Machine-learning estimates, not calculations

estimated r2SCAN+rVV10 predicts that a cubic Ge(111)/rhombohedral KTbS<sub>2</sub>(0001) stack has an interfacial work of separation of 0.36 J/m2.

estimated r2SCAN+rVV10 gives an orthorhombic WTe<sub>2</sub>(001)/t-HfO<sub>2</sub>(100) stack (remark: this method failed a lab check: work of separation) an interfacial work of separation of 0.41 J/m2.

estimated r2SCAN+rVV10 predicts that a B32 LiGa(110)/orthorhombic LaYO<sub>3</sub>(001) stack (remark: this method failed a lab check: work of separation) has an interfacial work of separation of 1.51 J/m2.

estimated r2SCAN+rVV10 predicts that P4132 Ta3Al2C(100) on Fm-3m Pt(110) has an interfacial work of separation of 5.96 J/m2.